ML estimates for possibly hypothetical materials (not simulated directly):

GaAl3N4 [Pm], O on N's site, in the growth that favours it most / ML-r²SCAN with HSE06 band edges (remark: further charges may be stable) / formation energy with Fermi level in mid gap 0.53 eV
Sr2NBr [R-3m], S on N's site / an ML model of the study of a defect (r²SCAN+rVV10, against HSE06's band edges) (remark: further charges may be stable) / defect's formation energy in mid-gap, under the growth that favours it 0.59 eV
B₁₂Ba₈Ga₁₀O₄₁ [P-1], N dopant on an O site (NO), in the growth regime where the defect forms most readily / ML-r²SCAN with HSE06 band edges (remark: further charges may be stable) / formation energy with Fermi level in mid gap 2.45 eV
PbBiCu4FeS6 [Pmc21], Bi on Fe's site, in the growth that favours it most / ML-r²SCAN+rVV10 with HSE06 band edges (remark: further charges may be stable) / formation energy with Fermi level in mid gap 1.02 eV
neodymium sulfide (Nd₁₀S₁₉) [P4₂/n], F dopant on a S site (FS), in the growth regime where the defect forms most readily / ML-r²SCAN with HSE06 band edges (remark: further charges may be stable) / formation energy with Fermi level in mid gap 1.09 eV
yttrium titanium oxide (Y₂TiO₅) [Pnma], Nb dopant on a Ti site (NbTi), in the growth regime where the defect forms most readily / ML-r²SCAN with HSE06 band edges (remark: further charges may be stable) / formation energy with Fermi level in mid gap -0.29 eV
molybdenum telluride (MoTe₂) [R3m], Ni dopant on a Mo site (NiMo), in the growth regime where the defect forms most readily / ML-r²SCAN+rVV10 with HSE06 band edges (remark: further charges may be stable) / formation energy with Fermi level in mid gap 2.00 eV
HfO2 [P21/c], Fe on Hf's site, in the growth that favours it most / ML-r²SCAN with HSE06 band edges (remark: further charges may be stable) / formation energy with Fermi level in mid gap 0.73 eV